Machine-learning estimates for materials that may not exist (not calculations).

MnSi in contact with GaAs(110) was studied in ML-r²SCAN, where its interface energy equals 2.20 J/m². Within ML-r²SCAN, NiGa in contact with AlP(001) is found to have an interface energy of 1.02 J/m².